The following values are all machine-learning estimates of the named functional's results, rather than calculations or measurements. Some random noise has been added.

Next is the nearest-neighbour pair of Cr at an interstitial site and a vacancy on the O sublattice in MgO (Fm-3m), where estimated HSE06 puts the pair stabilization energy (energy saved by combining two neutral defects into a neutral complex) at 4.15 eV.
For the pairing energy (isolated neutral defects minus neutral pair, positive if bound) for an extra H atom on the monolayer in the first coordination shell of one C atom in place of a host Se atom in monolayer WSe2, the estimated HSE06 value is 2.6 eV.
Within estimated r2SCAN, the bulk-to-interface segregation energy for As at a site normally held by Si located at the Si(001)/IrSn boundary (remark: an idealized interface) comes to about -0.72 eV.
This section concerns a single Mo interstitial in the interfacial region of Pd/SiGe(110) (remark: an idealized interface), whose segregation energy (best interface site versus semiconductor bulk, negative values favour pile-up) in estimated r2SCAN is -2.47 eV.
Density functional theory with estimated HSE06 puts the pair binding strength (energy by which the neutral pair lies below its separate neutral constituents) for Ta on the Ge sublattice paired with one Pt atom in an interstitial position at nearest-neighbour distance in SiGe (F-43m) at 2.31 eV.
If you need the relaxed work of separation (cost per unit area of detaching the film, with the impurity on the more favourable face) for an overlayer of Cr(110) on VC(001) (rock salt structure) with B at a dose of 1.3e15 cm^-2 at the buried interface (remark: this method has passed no lab check, and failed one on pairs that react), estimated r2SCAN+rVV10 gives 1.98 J/m².
The estimated HSE06 result for the pair binding strength (energy by which the neutral pair lies below its separate neutral constituents) of a defect pair in monolayer MoSe2 with a single Fe adatom next to Ni at a site normally held by Mo is 3.1 eV.
The binding energy (neutral pair relative to its separate neutral parts, positive if bound) obtained with estimated HSE06 for the nearest-neighbour pair of the F interstitial and C occupying one Al site in AlAs is 1.6 eV.
Modelling the YSi (CrB type)/SiGe(001) heterointerface hosting a single Ti interstitial (remark: an idealized interface) with estimated r2SCAN, one finds that the segregation energy (negative when the best interface site is more stable than a site inside the semiconductor) is about -1.55 eV.
For the defect binding energy (pair and separate parts all uncharged, positive means bound) for an extra Ag atom between lattice sites and one Mn atom in an interstitial position on neighbouring sites in InGaZnO4 (P2/m), the estimated HSE06 value is 0.6 eV.
[estimated r2SCAN+rVV10] The film-substrate work of separation (including relaxation, with the impurity remaining on the surface where it is more stable) for Sb(0001) in contact with CoSi(001) (FeSi structure) across an interface containing N at 1.25 monolayer coverage (remark: this method has passed no lab check, and failed one on pairs that react) is 0.5 J/m2.
Within the estimated HSE06 approximation, the binding energy (neutral pair relative to its separate neutral parts, positive if bound) for the Zr_i defect paired with Se occupying one Si site at nearest-neighbour distance in Si (Fd-3m) takes the value about 1.2 eV.
